Estimated by a model fitted to DFT

We ran ML-predicted r²SCAN+rVV10 on Pt3Sn(111)/V-ended A15-structured V3Si(111) (remark: this method has passed no lab check, and failed one on pairs that react) and found that its work of separation is 4.24 J/m². We ran ML-predicted r²SCAN+rVV10 on Pt(001)/scheelite-structured CaWO4(001) (remark: this method failed a lab check: a work of adhesion's change between two substrates) and found that its work of separation is 0.76 J/m². We ran ML-predicted r²SCAN+rVV10 on P4/mmm Sr2Nb5O9(001) on Pm-3m HfRu(100) and found that its work of separation is 2.48 J/m². We ran ML-predicted r²SCAN+rVV10 on AgMg(110) on Hf-ended SrHfO3(010) (orthorhombic perovskite structure) (remark: this method failed a lab check: a work of adhesion's change between two substrates) and found that its work of separation is 1.07 J/m². When Cu3Au(111)/S-ended 211 MAX-structured Ti2SC(0001) is calculated with ML-predicted r²SCAN+rVV10 (remark: this method has passed no lab check, and failed one on pairs that react), the work of separation is 1.51 J/m². When cubic LaB6(111) deposited on hexagonal BaAg5(0001) is calculated with ML-predicted r²SCAN+rVV10, the work of separation is 1.57 J/m². When Cmcm HfSi2(001) on I4/mcm W2B(211) is calculated with ML-predicted r²SCAN+rVV10, the work of separation is 4.24 J/m². We ran ML-predicted r²SCAN+rVV10 on Pnma ThS2(011) on P2/c MgWO4(110) and found that its work of separation is 1.07 J/m². When Pm-3m ScRh3(111) on Cmcm InVO4(010) is calculated with ML-predicted r²SCAN+rVV10 (remark: this method failed a lab check: work of separation), the work of separation is 2.06 J/m². We ran ML-predicted r²SCAN+rVV10 on antifluorite Ir2P(100) deposited on cubic YbHg(110) and found that its work of separation is 3.59 J/m². When Al3Sc(111)/wurtzite-structured AlN(11−20) is calculated with ML-predicted r²SCAN+rVV10 (remark: this method failed its lab check), the work of separation is 2.06 J/m². We ran ML-predicted r²SCAN+rVV10 on cubic YH2(110) deposited on bcc V(111) and found that its work of separation is 2.62 J/m². When tetragonal TiGa3(001) deposited on tetragonal Mn2Au(001) is calculated with ML-predicted r²SCAN+rVV10, the work of separation is 2.89 J/m². When L12 NbIr3(111) deposited on hexagonal Ru(10-11) is calculated with ML-predicted r²SCAN+rVV10, the work of separation is 5.9 J/m². When Fm-3m GdSb(100) on P6/mmm LaGa2(0001) is calculated with ML-predicted r²SCAN+rVV10, the work of separation is 1.86 J/m². We ran ML-predicted r²SCAN+rVV10 on P63/mmc Lu(0001) on I-42d AgAlSe2(101) (remark: this method failed a lab check: work of separation) and found that its work of separation is 2.3 J/m².